Neural-network predictions for known or invented materials (not first-principles results)

compound & symmetry & system & theory & remark & formation energy at the VBM for charge state 0 [eV] \\
\hline
GaZn$_{2}$AgSe$_{4}$ & I$\bar{4}$2m & F replacing Se, in the growth that favours it most & ML-r2SCAN with HSE06 band edges & further charges may be stable & 2.26 \\
In4As3P & P-43m & Nd on In's site, in the growth that favours it most & ML-r2SCAN+rVV10 with HSE06 band edges & further charges may be stable & 2.08 \\
Sn$_{2}$S$_{3}$O$_{12}$ & P$\bar{1}$ & N replacing O, in the growth that favours it most & ML-r2SCAN+rVV10 with HSE06 band edges & further charges may be stable & 3.46 \\
Hf$_{2}$N$_{2}$S & P6$_{3}$/mmc & Cl replacing S, in the growth that favours it most & ML-r2SCAN with HSE06 band edges & further charges may be stable & 0.53 \\
ZrInCuSe$_{3}$ & Cmcm & As replacing Se, in the growth that favours it most & ML-r2SCAN with HSE06 band edges & further charges may be stable & 0.97 \\
Ag$_{2}$P$_{3}$ & C2/m & Fe replacing P, in the growth that favours it most & ML-r2SCAN with HSE06 band edges & further charges may be stable & 2.00 \\
P2S3 & C2/m & interstitial S, in the growth that favours it most & ML-r2SCAN+rVV10 with HSE06 band edges & further charges may be stable & 0.97 \\
La2Cu2O2TeS & P4mm & N on Te's site, in the growth that favours it most & ML-r2SCAN with HSE06 band edges & further charges may be stable & 3.74 \\